Machine-learning estimates, not calculations

diamond-cubic Ge (Fd-3m), (Zn_Ge–In_Ge) defect complex
functional: ML-DFT-HSE06
remark: shallow levels aren't counted
E(2-/3-) - E_VBM: 0.61 eV

2H-WS2 (P63/mmc), Si on S's site next to Y on W's site
functional: surrogate DFT-HSE06
remark: shallow levels aren't counted
E(-/2-) - E_VBM: 1.06 eV

HfSiO4 (I41/amd), Mo on Hf's site next to Si on Hf's site
functional: ML-DFT-HSE06
remark: shallow levels aren't counted
E(2-/3-) - E_VBM: 5.84 eV

2H-WSe₂, (Wᵢ–Feᵢ) defect complex
functional: estimated DFT-HSE06
remark: shallow levels aren't counted
E(3+/2+) - E_VBM: 0.12 eV